ML-DFT-r2SCAN gives barium tungstate-II a static k value of 16.